Estimated by a model fitted to DFT

Q: What does estimated HSE06 hybrid DFT give for a defect pair of interstitial lithium and interstitial lithium in o-HfO$_2$ [No. 29] (remark: shallow levels aren't counted)?
A: The charge-state transition level (2+/0) under the CBM is 0.87 eV.

Task: estimate the surrogate HSE06 hybrid DFT result for B on Mg's site next to I on O's site in MgO [Fm-3m] (remark: shallow levels aren't counted).
Answer: charge-state transition level (4+/2+) under the CBM 6.19 eV